Estimated by a model fitted to DFT

Crystal & Theory & Remark & Work of separation (WoS) [J m-2] \\
\hline
hexagonal Pd₂Ge(112̄1) on top of layered LiNbO₂(0001) & ML-r²SCAN+rVV10 & this method failed a lab check: work of separation & 1.15 \\